Predictions of a model fitted to DFT for real and hypothetical materials:

| crystal | theory | remark | Young modulus [GPa] |
|---|---|---|---|
| amorphous Mo64Ti25Zr11 | ML-r²SCAN | a learned potential made the glass; the modulus is about 15% above a fully relaxed glass's | 116 |
| amorphous Si69Co31 oxynitride with 48% N | ML-r2SCAN+rVV10 | a learned potential made the glass | 142 |
| melt-quenched amorphous B0.47Ca0.32Si0.12Al0.09O1.4 | ML-r2SCAN+rVV10 | a learned potential made the glass | 63 |
| melt-quenched amorphous Zr0.78Si0.16Ti0.06O2 | ML-r2SCAN+rVV10 | a learned potential made the glass | 125 |
| melt-quenched amorphous S38Si17Te45 | ML-r2SCAN+rVV10 | a learned potential made the glass | 15.8 |
| melt-quenched amorphous Ta0.57Zr0.36Mg0.07O2.215 | ML-r2SCAN+rVV10 | a learned potential made the glass | 108 |
| melt-quenched amorphous Si0.64Y0.24B0.12O1.82 | ML-r2SCAN+rVV10 | a learned potential made the glass | 70 |
| melt-quenched amorphous Bi0.6Si0.21Ta0.19O1.795 | ML-r2SCAN+rVV10 | a learned potential made the glass | 58 |
| melt-quenched amorphous Br30C34Si36 (ρ = 1.965 g/cm³) | ML-r2SCAN+rVV10 | a learned potential made the glass | 66 |
| amorphous Ir55Al29Ba16 oxide | ML-r2SCAN+rVV10 | a learned potential made the glass | 77 |
| a-B16Co15Mo69 | ML-r²SCAN | a learned potential made the glass; the modulus is about 15% above a fully relaxed glass's | 197 |
| melt-quenched amorphous Si0.51Al0.49OxNy (N/(N+O) = 0.25) | ML-r2SCAN+rVV10 | a learned potential made the glass | 142 |
| melt-quenched amorphous As7Se57Te36 | ML-r2SCAN+rVV10 | a learned potential made the glass | 15.6 |
| melt-quenched amorphous Te0.83Si0.17O2 | ML-r2SCAN+rVV10 | a learned potential made the glass | 47.7 |
| amorphous C42B36N22 at 2.711 g/cm³ | ML-r2SCAN+rVV10 | a learned potential made the glass | 387 |
| melt-quenched amorphous Si0.59Al0.34B0.07O1.795 | ML-r2SCAN+rVV10 | a learned potential made the glass | 75 |
| a-Sc68Zr32 (ρ = 2.373 g/cm³) | ML-r2SCAN+rVV10 | a learned potential made the glass | 63 |
| melt-quenched amorphous Ga0.43In0.26Ge0.18Sn0.13O1.655 | ML-r2SCAN+rVV10 | a learned potential made the glass | 108 |
| melt-quenched amorphous N46Sc54 (ρ = 2.604 g/cm³) | ML-r2SCAN+rVV10 | a learned potential made the glass | 175 |
| melt-quenched amorphous Ag18S17Si58Te7 | ML-r2SCAN+rVV10 | a learned potential made the glass | 68 |
| melt-quenched amorphous Si0.5W0.34Ca0.16O2.18 | ML-r2SCAN+rVV10 | a learned potential made the glass | 45.4 |
| a-B32Cu27Zr41 | ML-r²SCAN | a learned potential made the glass; the modulus is about 15% above a fully relaxed glass's | 128 |
| melt-quenched amorphous Ge6In15Se42Te37 | ML-r2SCAN+rVV10 | a learned potential made the glass | 21.8 |
| amorphous Fe77P14C9 | ML-r²SCAN | a learned potential made the glass; the modulus is about 15% above a fully relaxed glass's | 154 |
| melt-quenched amorphous Zn0.81Hf0.19O1.19 | ML-r2SCAN+rVV10 | a learned potential made the glass | 98 |
| melt-quenched amorphous Al0.73Hf0.27O1.635 | ML-r2SCAN+rVV10 | a learned potential made the glass | 157 |
| melt-quenched amorphous C0.3B0.3N0.26Si0.14 (ρ = 2.620 g/cm³) | ML-r2SCAN+rVV10 | a learned potential made the glass | 264 |
| amorphous C42Si43Ir9Sc6 at 2.328 g/cm³ | ML-r2SCAN+rVV10 | a learned potential made the glass | 179 |
| a-La69P15Si11W5 | ML-r²SCAN | a learned potential made the glass; the modulus is about 15% above a fully relaxed glass's | 41.3 |
| a-Fe15Mo50W35 | ML-r²SCAN | a learned potential made the glass; the modulus is about 15% above a fully relaxed glass's | 182 |
| amorphous Ta90Sr10 oxide | ML-r2SCAN+rVV10 | a learned potential made the glass | 87 |
| amorphous Si67Y20Al10B3 oxynitride with 50% N | ML-r2SCAN+rVV10 | a learned potential made the glass | 144 |